Machine-learning estimates, not calculations

estimated HSE gives the complex formed by a Lu-on-Zr substitution and an Y-on-Zr substitution (Lu(Zr)–Y(Zr)) in baddeleyite (ZrO2) an E_b (energy cost of separating the pair) for neutral defects of 1.03 eV.